Values estimated by a neural network for known or invented materials (not calculations).

Formula, Functional, Remark, Barrier height ΦBn [eV]
Ta2Si/c-BN (110) Schottky contact, ML-r²SCAN with HSE06 band edges, this method failed a lab check, 3.06
Lu5Si3/AlGaN2 (10-10) Schottky contact, ML-r²SCAN with HSE06 band edges, this method failed a lab check, 1.53
V3B2/GaAs (001) Schottky contact, ML-r²SCAN with HSE06 band edges, this method failed a lab check, 0.59
PdSi on 4H-SiC(0001), ML-r²SCAN with HSE06 band edges, this method failed a lab check, 1.65
"YCu2/Si (001) Schottky contact, with Te segregated at the interface", ML-r²SCAN with HSE06 band edges, this method failed a lab check, 0.22
RuSb/c-BN (110) Schottky contact, ML-r²SCAN with HSE06 band edges, this method failed a lab check, 3.03
PdCu/H-terminated diamond (111) Schottky contact, ML-r²SCAN with HSE06 band edges, this method failed a lab check, 4.70
RhO2/O-terminated diamond (001) Schottky contact, ML-r²SCAN with HSE06 band edges, this method failed a lab check, 3.05
Ta5Si3/AlN (10-10) Schottky contact, ML-r²SCAN with HSE06 band edges, this method failed a lab check, 2.50
LaSi on diamond(110), ML-r²SCAN with HSE06 band edges, this method failed a lab check, 4.11
Ti3Au on diamond(001), ML-r²SCAN with HSE06 band edges, this method failed a lab check, 3.80
V3Pt/CdS (0001) Schottky contact, ML-r²SCAN with HSE06 band edges, this method failed a lab check, -0.17
Ni4B3/Ge (111) Schottky contact, ML-r²SCAN with HSE06 band edges, this method failed a lab check, 0.60
Rh2Si/AlN (000-1) Schottky contact, ML-r²SCAN with HSE06 band edges, this method failed a lab check, 2.66
Co2Si/F-terminated diamond (111) Schottky contact, ML-r²SCAN with HSE06 band edges, this method failed a lab check, 0.91
Ti2Ga/F-terminated diamond (111) Schottky contact, ML-r²SCAN with HSE06 band edges, this method failed a lab check, 0.46